Surrogate-model predictions

β-Ga2O3, Ti in place of one Ga atom next to an extra, interstitial F atom by estimated HSE06 => complex binding energy for total charge -1 0.32 eV
Sc2O3 (Ia-3), +2 state of the S interstitial, bixbyite by estimated HSE06 => hopping barrier for long-range diffusion 1.63 eV
rutile SnO2, Zr replacing a Sn atom next to the O vacancy by surrogate HSE06 (remark: shallow levels aren't counted) => transition level below conduction band (+2/+1) 0.28 eV
zinc-blende ZnSe, complex of W on the Zn site and a Be_i interstitial by ML-predicted HSE06 => binding energy (positive if they attract) (W_Zn(+2) + Be_i(+2) → W_Zn–Be_i(+4)) -1.43 eV
monoclinic HfO2, complex of a Be atom at an interstitial site and a Cu interstitial by surrogate HSE06 (remark: shallow levels aren't counted) => energy of the +1/-1 transition above the valence band top 4.83 eV
fluorite CeO2, interstitial F atom as a nearest neighbour of Fe on the Ce sublattice by surrogate HSE06 => binding energy (positive if they attract) (between neutral defects) 0.87 eV
zinc-blende GaAs, Se substituting for As next to an extra, interstitial Li atom by ML-HSE06 => complex binding energy with E_F at the conduction band's bottom -0.12 eV
YOF (R-3m), migration of interstitial As, rhombohedral, charge -1 by estimated r2SCAN => hopping barrier for long-range diffusion 1.16 eV
w-AlN, complex of O substituting for N and a Cl_i interstitial by estimated HSE06 (remark: shallow levels aren't counted) => ε(+1/0) above the valence band maximum 2.14 eV
zinc-blende InP, As substituting for In next to substitutional P on the In sublattice by surrogate HSE06 => binding energy (positive if they attract) (As_In(0) + P_In(+2) → As_In–P_In(+2)) 0.53 eV
diamond, Fe interstitial and substitutional Ga on the C site on neighbouring sites by ML-estimated HSE06 => binding energy associated with Ga_C(0) + Fe_i(+1) → Ga_C–Fe_i(+1) 2.84 eV
diamond cubic Si (Fd-3m), one F atom in place of a host Si atom and one Bi atom in place of a host Si atom side by side by ML-estimated HSE06 (remark: shallow levels aren't counted) => location of ε(0/-1) above the valence band edge 1.07 eV
zinc-blende GaSb, substitutional Ti on the Ga site immediately neighbouring Hf on the Ga sublattice by ML-estimated HSE06 => binding energy of the complex formed via Hf_Ga(+1) + Ti_Ga(+1) + 2 e⁻ → Hf_Ga–Ti_Ga(0) -0.04 eV
GaN, vanadium in an interstitial position neighboring a bromine-on-nitrogen substitution by estimated HSE06 (remark: shallow levels aren't counted) => transition level above valence band (+3/+2) 1.8 eV
HfZrO4 (Pc), one N atom in place of a host O atom and Fe substituting for Hf side by side, an ordered alloy by estimated HSE06 => fixed-charge binding energy for Fe_Hf(-4) + N_O(-1) → Fe_Hf–N_O(-5) -0.6 eV
rhombohedral LaAlO3, Cl on O's site next to Hf on La's site by estimated HSE06 (remark: shallow levels aren't counted) => position of the +2/+1 level above the VBM 4.68 eV
zinc-blende SiC, B on Si's site next to Mg on C's site by ML-predicted HSE06 => neutral binding energy 3.06 eV
2H-WS2, nearest-neighbour configuration of the Mg-on-W substitution and Sr occupying one W site by ML-HSE06 => binding energy (positive if they attract) (between neutral defects) 1.98 eV
zinc-blende SiGe (F-43m), complex of Pt on the Ge site and a Mn_i interstitial, an ordered alloy by estimated HSE06 => binding energy associated with Pt_Ge(-1) + Mn_i(0) → Pt_Ge–Mn_i(-1) 1.26 eV
zinc-blende ZnTe, B in place of one Zn atom paired with substitutional Sb on the Zn sublattice by ML-estimated HSE06 => pair binding energy for a Fermi level at mid-gap 0.23 eV
2H-WSe2 (P63/mmc), nearest-neighbor pair of S replacing a Se atom and a Cd atom occupying a W site by estimated HSE06 => stabilization energy of the pair in Cd_W(0) + S_Se(0) → Cd_W–S_Se(0) 0.37 eV
rutile TiO2, Nb_Ti-Te_O complex by surrogate HSE06 (remark: shallow levels aren't counted) => (+8/+7) level measured from the valence band maximum 0.18 eV
In2O3 (Ia-3), interstitially diffusing P with charge +3, bixbyite by ML-r2SCAN => migration barrier 1.65 eV
α-Al2O3 (R-3c), first-neighbour pair formed by Be occupying one Al site and substitutional Re on the Al site by ML-estimated HSE06 => binding energy for Be_Al(-1) + Re_Al(0) → Be_Al–Re_Al(-1) 0.25 eV